Estimated by a model fitted to DFT

ML-estimated r2SCAN+rVV10 predicts that SnSe(100) (Pnma) on CaMg2Bi2(0001) (P-3m1) has a work of separation of 0.58 J/m².